Machine-learning estimates, not calculations

[surrogate DFT-HSE06] magnesium oxide (MgO), phosphorus diffusing interstitially, charge state +5: migration barrier = 3.17 eV
[surrogate DFT-HSE06] 4H-silicon carbide, Va_C-mediated Cl_C diffusion, charge state +1: migration barrier = 3.76 eV
[ML-DFT-HSE06] wurtzite beryllium oxide, arsenic diffusing interstitially, charge state 0: migration barrier = 1.21 eV
[surrogate DFT-r2SCAN] aluminum arsenide (AlAs), bromine diffusing interstitially, charge state +1: migration barrier = 1.28 eV